Surrogate-model predictions

Pm-3m Pd3Sn(111) on P4/mmm TiAlN2(001) [rock salt (100)] by estimated r2SCAN+rVV10 => separation work 2.33 J/m^2
CuZn(110) on MoB(112) (α-MoB structure) by estimated r2SCAN+rVV10 (remark: this method has passed no lab check, and failed one on pairs that react) => ideal work of separation (W$_{sep}$) 3.32 J/m^2
V(110) on KBr(110) (rock salt structure) by estimated r2SCAN+rVV10 (remark: this method failed a lab check: a work of adhesion's change between two substrates) => ideal work of separation (W$_{sep}$) 0.56 J/m^2
Pbcn V2C(111) on Cmcm Fe3Al2Si4(021) by estimated r2SCAN+rVV10 => separation work 3.98 J/m^2
Pm-3m AuZn(100) on Fm-3m K2Te(111) by estimated r2SCAN+rVV10 (remark: this method failed a lab check: work of separation) => separation work 0.63 J/m^2
ZrSi(001) on SrTl(111) by estimated r2SCAN+rVV10 => separation work 1.69 J/m^2
Ti$_{5}$Se$_{4}$(110) on TiS$_{3}$(001) by estimated r2SCAN+rVV10 (remark: this method failed a lab check: work of separation) => separation work 1.05 J/m^2
Pnnm InS(010) on P3121 Te(10-10) by estimated r2SCAN+rVV10 => separation work 0.31 J/m^2
PrPt$_{2}$(100) on CaWO$_{4}$(001) by estimated r2SCAN+rVV10 (remark: this method failed a lab check: work of separation) => separation work 1.42 J/m^2
Ti$_{2}$O(10$\bar{1}$0) on HfC(100) by estimated r2SCAN+rVV10 => separation work 3.35 J/m^2
cubic ZrO$_{2}$(110) on Ba$_{3}$As$_{14}$(010) by estimated r2SCAN+rVV10 => separation work 0.5 J/m^2
Rh$_{2}$O$_{3}$(001) on SiC(110) (F$\bar{4}$3m) by estimated r2SCAN+rVV10 => separation work 4.27 J/m^2
PaAs(100) on Ba$_{2}$ZnN$_{2}$(101) by estimated r2SCAN+rVV10 (remark: this method failed a lab check: work of separation) => separation work 1.16 J/m^2
YH$_{2}$(111) on ZrRh$_{3}$(111) by estimated r2SCAN+rVV10 => separation work 2.68 J/m^2
I4/mmm TiAl3(001) on I-42d CuInTe2(110) by estimated r2SCAN+rVV10 (remark: this method failed a lab check: work of separation) => separation work 1.66 J/m^2
Co$_{2}$FeAl(110) on PrHg(100) by estimated r2SCAN+rVV10 => separation work 3.16 J/m^2